# Predictions of a model fitted to DFT (not first-principles results)

Task: estimate the ML-r2SCAN result for BaGeWO₆ (P-31c) (remark: without LO-TO splitting).
Answer: highest optical phonon frequency at Γ 795 1/cm

Task: estimate the ML-r2SCAN+rVV10 with HSE06 band edges result for a film of AuSn(10-10) on BaSnO₃(100) (remark: this method failed a lab check).
Answer: Schottky barrier Φn -0.23 eV

Task: estimate the ML-HSE06 result for the (01-1) facet of CuCs₄Ge₂O₇ (P-1) (from the bulk band edges).
Answer: ionisation energy 4.51 eV

Q: What does ML-r2SCAN+rVV10 give for the (11-24) facet of CaS (P6₃/mmc)?
A: The ionisation energy is 4.79 eV.

Q: What does ML-r2SCAN give for BaFeCdAs2 (P4/nmm)?
A: The shear modulus μ is 32.4 GPa.

Task: estimate the ML-HSE06 result for CdPuGd₃H₆Cl₆ (C2/m).
Answer: predicted bandgap energy 1.09 eV

Task: estimate the ML-r2SCAN result for Li2CaSnS4 (Pc).
Answer: static dielectric constant κ 7.8

Task: estimate the ML-HSE06 result for Al₅SbSi₂Te₄ (C2/m).
Answer: predicted bandgap energy 1.34 eV

Task: estimate the ML-r2SCAN+rVV10 result for Fm-3m Al(110) on Pnma YCuS2(101), fit 4 (remark: this method failed a lab check).
Answer: separation work 0.89 J/m²

Q: What does ML-HSEsol give for Y2Zn8Te7Se4 (R-3m)?
A: The predicted bandgap energy is 1.60 eV.

Q: What does ML-r2SCAN+rVV10 give for the (111) facet of ScGa₂AsSe₃ (Cm)?
A: The ionisation energy is 5.57 eV.

Q: What does ML-r2SCAN give for Se-Zr-Te-Sb glass (30 at.% Zr, 19 at.% Te and 18 at.% Sb, balance Se) (remark: a learned potential made the glass)?
A: The zero-frequency dielectric constant is 26.0.

Task: estimate the ML-r2SCAN+rVV10 result for amorphous As29Si5Bi66 (remark: a learned potential made the glass).
Answer: gravimetric density 7.07 g/cm^3

Task: estimate the ML-r2SCAN, with HSE06's ε∞ result for Ga₂Sr₃O₆ (P-1).
Answer: static dielectric constant κ 10.8

Q: What does ML-r2SCAN give for a dilute Pt solute in Ga (I41/amd)?
A: The dissolution energy from the elemental solute is -1.04 eV.

Task: estimate the ML-HSE06 result for NaLaMgWO6 (C2/m).
Answer: formation energy per atom -2.71 eV per atom

Q: What does ML-HSE06 on a learned potential's paths give for Te migration by the vacancy mechanism in GeBi4Te7 (P-3m1) (charge: -2, path: the easiest)?
A: The migration energy ΔEm is 1.27 eV.

Task: estimate the ML-r2SCAN result for Sr₂GeZrO₆ (Fm-3m).
Answer: CBM effective mass 1.03 m_e

Q: What does ML-r2SCAN+rVV10 give for the (01-18) facet of AuZr₄Sb₃ (R-3m)?
A: The surface energy γ is 1.15 J/m².

Q: What does ML-r2SCAN give for the V_{Ti}× defect in Ti₆C₅Sb (P-3m1) (μ_Ti at the Ti-rich limit)?
A: The E_f is 4.07 eV.

Task: estimate the ML model of the study of adsorption in HSE06 (starting from r2SCAN's structures) result for the (021) surface of Pu2Pd4In3 (Cmce).
Answer: HSE06-calculated sulfur adsorption energy ΔE_S -2.15 eV

Q: What does ML-r2SCAN+rVV10 give for the (10-1) facet of C₆H₈O₄ (P-1)?
A: The ionisation energy is 6.02 eV.

Q: What does ML-HSE06 give for ordered NaI₀.₅Br₀.₅ (I-42d)?
A: The predicted bandgap energy is 4.78 eV.

Task: estimate the ML-r2SCAN with HSE06's shift result for amorphous Ni54Mg37Hf9 oxide (remark: a learned potential made the glass; this method failed a lab check).
Answer: predicted Tauc optical gap 4.24 eV